Surrogate-model predictions

Task: estimate the ML-hybrid DFT (HSE06) result for a nearest-neighbor V_O–F_i pair in α-quartz SiO2 (remark: shallow levels aren't counted).
Answer: transition level above valence band (+1/-1) 4.61 eV

Q: What does ML-estimated hybrid DFT (HSE06) give for Se on O's site next to Si on N's site in Si2N2O [Cmc21] (remark: shallow levels aren't counted)?
A: The transition level above valence band (+2/+1) is 0.98 eV.

Task: estimate the surrogate hybrid DFT (HSE06) result for Mn on Al's site next to Na on Al's site in wurtzite AlN [P63mc] (remark: shallow levels aren't counted).
Answer: transition level above valence band (+1/0) 0.77 eV

Q: What does ML-estimated hybrid DFT (HSE06) give for Sr on Zr's site next to interstitial Be in monoclinic ZrO2 [P21/c] (remark: shallow levels aren't counted)?
A: The transition level above valence band (0/-2) is 4.67 eV.

Task: estimate the surrogate hybrid DFT (HSE06) result for a nearest-neighbor F_O–Li_Hf pair in baddeleyite-type HfO2 (remark: shallow levels aren't counted).
Answer: transition level above valence band (+1/0) 0.82 eV

Task: estimate the ML-hybrid DFT (HSE06) result for a nearest-neighbor Ba_Si–N_O pair in hafnon (HfSiO4) (remark: shallow levels aren't counted).
Answer: transition level above valence band (0/-1) 2.68 eV

Q: What does ML-estimated hybrid DFT (HSE06) give for Re on Mo's site next to Sn on Mo's site in 2H-MoS2 [P63/mmc] (remark: shallow levels aren't counted)?
A: The transition level above valence band (0/-1) is 0.25 eV.

Task: estimate the ML-estimated hybrid DFT (HSE06) result for Al on C's site next to interstitial Cu in C [Fd-3m] (remark: shallow levels aren't counted).
Answer: transition level above valence band (+1/0) 0.36 eV

Q: What does ML-predicted hybrid DFT (HSE06) give for a nearest-neighbor C_Ga–Hf_Ga pair in wurtzite GaN (remark: shallow levels aren't counted)?
A: The transition level above valence band (+2/+1) is 2.68 eV.

Task: estimate the estimated hybrid DFT (HSE06) result for a nearest-neighbor C_O–Li_i pair in bixbyite In2O3 (remark: shallow levels aren't counted).
Answer: transition level above valence band (+5/+3) 1.87 eV

Task: estimate the surrogate hybrid DFT (HSE06) result for Al on Si's site next to Ca on Si's site in beta-Si3N4 [P63/m] (remark: shallow levels aren't counted).
Answer: transition level above valence band (+1/0) 0.32 eV

Task: estimate the ML-hybrid DFT (HSE06) result for Mo on Al's site next to P on O's site in θ-Al2O3 [C2/m] (remark: shallow levels aren't counted).
Answer: transition level above valence band (0/-1) 4.73 eV

Task: estimate the estimated hybrid DFT (HSE06) result for Li on Zr's site next to interstitial O in HfZrO4 [Pc] (an ordered alloy) (remark: shallow levels aren't counted).
Answer: transition level above valence band (0/-1) 1.35 eV

Q: What does ML-hybrid DFT (HSE06) give for a nearest-neighbor Ge_Zn–Fe_i pair in wurtzite ZnO (remark: shallow levels aren't counted)?
A: The transition level above valence band (+2/+1) is 2.1 eV.

Q: What does ML-predicted hybrid DFT (HSE06) give for a nearest-neighbor Ge_La–Si_La pair in rhombohedral perovskite LaAlO3 (remark: shallow levels aren't counted)?
A: The transition level above valence band (0/-2) is 4.54 eV.

Task: estimate the ML-predicted hybrid DFT (HSE06) result for a nearest-neighbor B_Sr–C_Sr pair in tetragonal SrTiO3 (remark: shallow levels aren't counted).
Answer: transition level above valence band (+6/+5) 0.22 eV